# Properties predicted by machine learning for known or invented materials

With ML-r2SCAN+U, we obtain for NaCsYBr6 (space group #163) a density of states effective mass of holes of 13.1 mₑ. Calculations on CaFe(CO3)2 (space group #36) with ML-r2SCAN+U yield a density of states effective mass of holes of 24.1 mₑ.